The neutral Ni vacancy (VNi) in orthorhombic Ti₂Ni₂Mg₃ (No. 63) (nickel chemical potential at its upper limit) was studied in ML-r2SCAN, where its ΔE_f equals 1.59 eV.

Within ML-r2SCAN, a neutral Mo vacancy in SrMoO4 (I41/a) (Mo-rich) is found to have a ΔE_f of 12.80 eV.

Within ML-r2SCAN+U, the neutral O vacancy (VO) in monoclinic Sr₂CrSbO₆ (No. 14) (oxygen chemical potential at its upper limit) is found to have a ΔE_f of 4.47 eV.

Within ML-r2SCAN, a neutral B vacancy in Ni3B (Pnma) (B-rich) is found to have a ΔE_f of 1.78 eV.

The neutral N vacancy (VN) in trigonal BeB₁₆N₁₆ (No. 156) (nitrogen chemical potential at its upper limit) was studied in ML-r2SCAN, where its ΔE_f equals 5.67 eV.

The neutral Zn vacancy (VZn) in trigonal SrLa₈Zn₅Ru₂Au₉ (No. 164) (zinc chemical potential at its upper limit) was studied in ML-r2SCAN, where its ΔE_f equals 1.07 eV.

The neutral O vacancy (VO) in monoclinic Cs₄Pa₃Si₄O₁₇ (No. 12) (oxygen chemical potential at its upper limit) was studied in ML-PBEsol, where its ΔE_f equals 5.43 eV.

A neutral O vacancy in Ba2ThZrO6 (P21/c) (O-rich) was studied in ML-r2SCAN, where its ΔE_f equals 7.00 eV.

The neutral Ga vacancy (VGa) in cubic SrAg₂Ga (No. 225) (gallium chemical potential at its upper limit) was studied in ML-r2SCAN, where its ΔE_f equals 0.61 eV.

Within ML-PBEsol, the neutral Cu vacancy (VCu) in tetragonal CaCu₂Ag (No. 139) (copper chemical potential at its upper limit) is found to have a ΔE_f of -0.05 eV.

The neutral O vacancy (VO) in hexagonal Y₄COS₆ (No. 186) (oxygen chemical potential at its upper limit) was studied in ML-r2SCAN, where its ΔE_f equals 6.30 eV.

Within ML-r2SCAN, the neutral F vacancy (VF) in monoclinic Ge₂S₄F (No. 15) (fluorine chemical potential at its upper limit) is found to have a ΔE_f of 3.47 eV.

The neutral Pt vacancy (VPt) in hexagonal MgPt (No. 194) (platinum chemical potential at its upper limit) was studied in ML-r2SCAN, where its ΔE_f equals 1.76 eV.

The neutral O vacancy (VO) in trigonal GaThSbO₆ (No. 163) (oxygen chemical potential at its upper limit) was studied in ML-r2SCAN+U, where its ΔE_f equals 4.30 eV.

A neutral Co vacancy in Co2NbSi (Fm-3m) (Co-rich) was studied in ML-r2SCAN, where its ΔE_f equals 0.39 eV.

The neutral Se vacancy (VSe) in rhombohedral Zn₂SeO (No. 160) (selenium chemical potential at its upper limit) was studied in ML-HSE06, where its ΔE_f equals 2.58 eV.

Within ML-r2SCAN, the neutral Au vacancy (VAu) in orthorhombic HoIrAu (No. 74) (gold chemical potential at its upper limit) is found to have a ΔE_f of 1.61 eV.

Within ML-r2SCAN, the neutral Ga vacancy (Vac_Ga) in tetragonal Sr₃Sc₁₆V₁₂Ga (No. 123) (gallium chemical potential at its upper limit) is found to have a ΔE_f of 2.44 eV.

Within ML-r2SCAN, the neutral Co vacancy (VCo) in rhombohedral CoRh₂Ga₄ (No. 166) (cobalt chemical potential at its upper limit) is found to have a ΔE_f of 0.21 eV.

Within ML-r2SCAN, the neutral Zn vacancy (VZn) in hexagonal SeAg₃Zn₂ (No. 191) (zinc chemical potential at its upper limit) is found to have a ΔE_f of 0.40 eV.

The neutral Pd vacancy (VPd) in monoclinic BaPd₂Ta₂ (No. 14) (palladium chemical potential at its upper limit) was studied in ML-r2SCAN, where its ΔE_f equals 2.43 eV.

A neutral V vacancy in V4P3 (C2/m) (V-rich) was studied in ML-r2SCAN, where its ΔE_f equals 2.03 eV.

Within ML-r2SCAN, the neutral Ca vacancy (VCa) in tetragonal CaAg₂ (No. 139) (calcium chemical potential at its upper limit) is found to have a ΔE_f of 2.06 eV.

The neutral Hf vacancy (VHf) in tetragonal Hf₂Ag (No. 139) (hafnium chemical potential at its upper limit) was studied in ML-r2SCAN, where its ΔE_f equals 3.02 eV.